Estimated by a model fitted to DFT

monoclinic HfO2 in P21/c, Sc on Hf's site next to Si on Hf's site; ML-estimated HSE06; complex binding energy ((Sc_Hf-Si_Hf)⁺¹ formed from Sc_Hf⁰ + Si_Hf⁺¹, > 0 is attractive) 0.48 eV
low quartz (SiO2), pair made of an interstitial potassium atom and an interstitial fluorine atom (K_i–F_i); ML-HSE06; complex binding energy ((F_i-K_i)⁺¹ formed from F_i⁰ + K_i⁺¹, > 0 is attractive) 0.4 eV
hexagonal La2O3 in P-3m1, N on O's site next to interstitial Cu; estimated HSE06; complex binding energy ((N_O-Cu_i)⁺² formed from N_O⁰ + Cu_i⁺², > 0 is attractive) 0.47 eV
w-AlN, pair made of a scandium atom occupying an aluminum lattice site and a calcium atom occupying an aluminum lattice site (Sc_Al–Ca_Al); ML-estimated HSE06; complex binding energy ((Ca_Al-Sc_Al)⁺¹ formed from Ca_Al⁺¹ + Sc_Al⁰, > 0 is attractive) 0.06 eV
2H-MoS2 in P63/mmc, B on Mo's site next to Ti on Mo's site; ML-predicted HSE06; complex binding energy ((B_Mo-Ti_Mo)⁻² formed from B_Mo⁻¹ + Ti_Mo⁻¹, > 0 is attractive) 0.12 eV
3C-SiC in F-43m, pair made of a platinum atom occupying a silicon lattice site and a nitrogen atom occupying a silicon lattice site (Pt_Si–N_Si); ML-estimated HSE06; complex binding energy ((N_Si-Pt_Si)⁺¹ formed from N_Si⁺¹ + Pt_Si⁰, > 0 is attractive) 0.54 eV
CuAu-I ordered InGaAs2 in P-4m2, Ge on Ga's site next to Te on As's site, an ordered alloy; ML-HSE06; complex binding energy (E_F at the CBM, > 0 is attractive) -0.47 eV
zinc-blende Si0.5Ge0.5, pair made of an interstitial iron atom and a phosphorus atom occupying a silicon lattice site (Fe_i–P_Si), alloy in an ordered configuration; ML-predicted HSE06; complex binding energy (E_F at the VBM, > 0 is attractive) -0.32 eV
rutile (TiO2), pair made of an interstitial fluorine atom and a magnesium atom occupying a titanium lattice site (F_i–Mg_Ti); ML-predicted HSE06; complex binding energy ((Mg_Ti-F_i)⁻² formed from Mg_Ti⁻² + F_i⁰, > 0 is attractive) 0.27 eV
sinoite (Si2N2O), pair made of a selenium atom occupying a nitrogen lattice site and oxygen on the nitrogen site (Se_N–O_N); estimated HSE06; complex binding energy ((O_N-Se_N)⁺² formed from O_N⁺¹ + Se_N⁺¹, > 0 is attractive) -0.59 eV
2H-WS2, pair made of an interstitial cobalt atom and a rhenium atom occupying a tungsten lattice site (Co_i–Re_W); ML-estimated HSE06; complex binding energy ((Re_W-Co_i)⁺² formed from Re_W⁺¹ + Co_i⁺¹, > 0 is attractive) -0.62 eV
wurtzite GaN in P63mc, pair made of an interstitial chromium atom and a beryllium atom occupying a gallium lattice site (Cr_i–Be_Ga); ML-HSE06; complex binding energy ((Be_Ga-Cr_i)⁺¹ formed from Be_Ga⁻¹ + Cr_i⁺², > 0 is attractive) 2.16 eV
CaF2 in Fm-3m, O on F's site next to Sc on Ca's site; ML-HSE06; complex binding energy ((O_F-Sc_Ca)⁺² formed from O_F⁺¹ + Sc_Ca⁺¹, > 0 is attractive) -0.3 eV
zinc-blende ZnS in F-43m, Mg on Zn's site next to Sb on Zn's site; ML-predicted HSE06; complex binding energy ((Mg_Zn-Sb_Zn)⁰ formed from Mg_Zn⁰ + Sb_Zn⁰, > 0 is attractive) 0.13 eV
sphalerite-type CdTe, pair made of an interstitial potassium atom and a silicon atom occupying a cadmium lattice site (K_i–Si_Cd); ML-HSE06; complex binding energy (neutral defects, > 0 is attractive) 0.29 eV
diamond-cubic Ge in Fd-3m, Sb on Ge's site next to interstitial Li; estimated HSE06; complex binding energy (E_F at midgap, > 0 is attractive) -0.3 eV
wurtzite BeO in P63mc, C on O's site next to interstitial H; surrogate HSE06; complex binding energy ((C_O-H_i)⁺⁵ formed from C_O⁺⁴ + H_i⁺¹, > 0 is attractive) -1.91 eV
zircon-type ZrSiO4, pair made of a gallium atom occupying an oxygen lattice site and a calcium atom occupying a silicon lattice site (Ga_O–Ca_Si); estimated HSE06; complex binding energy ((Ca_Si-Ga_O)⁺⁴ formed from Ca_Si⁻¹ + Ga_O⁺⁵, > 0 is attractive) 4.81 eV
monoclinic ZrO2 in P21/c, pair made of the oxygen self-interstitial and an aluminum atom occupying a zirconium lattice site (O_i–Al_Zr); ML-estimated HSE06; complex binding energy (neutral defects, > 0 is attractive) 1.16 eV
bixbyite In2O3, pair made of an interstitial nickel atom and an interstitial beryllium atom (Ni_i–Be_i); ML-HSE06; complex binding energy (E_F at the CBM, > 0 is attractive) 0.25 eV
diamond (C), pair made of an interstitial copper atom and the carbon self-interstitial (Cu_i–C_i); estimated HSE06; complex binding energy ((C_i-Cu_i)⁰ formed from C_i⁰ + Cu_i⁰, > 0 is attractive) 3.78 eV
HfZrO4 in Pc, Ta on Zr's site next to interstitial O, an ordered alloy; surrogate HSE06; complex binding energy (E_F at midgap, > 0 is attractive) 0.43 eV
wurtzite ZnO, pair made of an indium atom occupying a zinc lattice site and an iron atom occupying a zinc lattice site (In_Zn–Fe_Zn); ML-estimated HSE06; complex binding energy (E_F at the VBM, > 0 is attractive) -0.49 eV
zinc-blende GaAs in F-43m, pair made of an interstitial potassium atom and a boron atom occupying a gallium lattice site (K_i–B_Ga); ML-predicted HSE06; complex binding energy (neutral defects, > 0 is attractive) -0.06 eV